{"compound": "CsSnSe3", "space_group": "P-1, triclinic", "method": "ML-r²SCANh", "formation energy per atom [eV atom⁻¹]": -0.84}